Learned estimates of DFT results (not simulated directly)

Within ML-r2SCAN, the monoclinic Mo-Co-Be compound Mo3Co3Be2 (102) surface (P2_1) is found to have a work function of 4.48 eV.